Surrogate-model predictions

According to ML-r2SCAN, interstitial S with charge -2 in zinc-blende GaAs has a long-range migration barrier of 1.06 eV. According to estimated HSE06, one F atom in place of a host O atom and the Cu-on-Hf substitution side by side in monoclinic HfO2 (remark: shallow levels aren't counted) has a ε(0/-1) referenced to the valence band edge of 1.66 eV. According to surrogate DFT-HSE06, a pair made of a vanadium interstitial and a substitutional Al impurity at the Ga site in GaN (gallium nitride) (remark: shallow levels aren't counted) has a transition level above valence band (+3/+2) of 1.24 eV. According to surrogate r2SCAN, Ni(i) in charge state +1 in C (space group Fd-3m) (diamond-cubic) has a migration barrier of 0.44 eV. According to ML-predicted HSE06, a S_O substitution beside P replacing a Si atom in alpha-quartz SiO2 has a binding energy for P_Si(+1) + S_O(0) → P_Si–S_O(+1) of 0.24 eV. At the ML-HSE06 level, Al on W's site next to Mg on W's site in 2H-WSe2 (space group P63/mmc) (remark: shallow levels aren't counted) shows a transition level below conduction band (-2/-3) of 0.57 eV. According to ML-HSE06, a nearest-neighbor pair of a Cr interstitial and substitutional Nb on the Zr sublattice in monoclinic ZrO2 has a binding energy (positive if they attract) (Fermi level at the conduction band's bottom) of 0.27 eV. At the ML-estimated HSE06 level, Mg at a site normally held by Zr directly beside the V_O defect in Hf0.5Zr0.5O2 in hafnia's polar orthorhombic form, with Hf and Zr in alternate (001) planes (remark: shallow levels aren't counted) shows a -1/-2 charge-state transition energy above the VBM of 4.56 eV. According to ML-estimated HSE06, Y on the Al sublattice as a nearest neighbour of a single As atom replacing N in wurtzite AlN (space group P63mc) has a binding energy of the neutral pair of -0.19 eV. According to ML-estimated HSE06, the Ge_Si-Pt_Si pair in silicon (remark: shallow levels aren't counted) has a transition level below conduction band (0/-1) of 0.21 eV. According to ML-HSE06, interstitially diffusing Si, q = -2 in Ge (diamond-cubic) has a diffusion barrier of 0.81 eV. According to estimated r2SCAN, vacancy-assisted S on C sites (with V_C) in the 0 charge state in SiC (space group P63mc) (4H) has a migration barrier of 3.83 eV.